ML-r2SCAN+rVV10 predicts that tetragonal InAgAu₁₄ (P4/mmm) has an incompressibility of 156 GPa. ML-r2SCAN meta-GGA gives monoclinic BaPd(AsO₄)₂ (C2/m) an incompressibility of 63 GPa. ML-r2SCAN+rVV10 gives monoclinic PdC₄N₂H₆I₂ (P2₁/c) an incompressibility of 12.8 GPa. ML-r2SCAN+rVV10 predicts that BaCu2Si2AsS5 (Pc) has an incompressibility of 51.1 GPa. ML-r2SCAN+rVV10 predicts that tetragonal Ag₂ZnCd₃Al₂Se₈ (P-4) has an incompressibility of 59 GPa. ML-r2SCAN meta-GGA gives orthorhombic YCr₂GeN (Cmcm) an incompressibility of 116 GPa. ML-r2SCAN meta-GGA gives Sc4SeN (C2/m) an incompressibility of 88 GPa. ML-r2SCAN+rVV10 predicts that trigonal AlGaSiGeS₆ (P-31m) has an incompressibility of 38.4 GPa.